ML-r2SCAN+rVV10 gives orthorhombic CaCO3·H2O (#63) an electron effective mass of 1.5 m_e.